HgSe$_{3}$(101) in P$\bar{4}$2$_{1}$m by ML-DFT (r2SCAN) -> ionization energy 5.4 eV
GdMg$_{3}$VZnO$_{8}$(001) in P1 by ML-r2SCAN+U -> ionization energy 6.1 eV
Li4Zn2Hg6O4S13 in I-42m, (100) surface by ML-DFT (r2SCAN) -> ionization energy 5.5 eV
Sc$_{2}$SeS$_{2}$(001) in Immm by ML-r2SCAN+rVV10 -> ionization energy 6.4 eV